Learned estimates of DFT results for real and hypothetical materials (not first-principles results):

Formula, Space group, System, Functional, Result
La2WRh4Ge3 (lanthanum tungsten rhodium germanide), P-4m2, -, ML-r2SCAN meta-GGA, intraband plasma frequency 2.51 eV
Zr28Sn12Ge2C21, P-1, (001) surface, ML-r2SCAN meta-GGA, E_ads(F) from r2SCAN -0.55 eV
Y5Sn3/6H-SiC(0001) Schottky junction, -, -, ML-r2SCAN meta-GGA, interfacial energy 1.59 J m⁻²
LiBeSb (lithium beryllium antimonide), F-43m, (210) facet, ML-r2SCAN+rVV10, VBM depth below vacuum 4.01 eV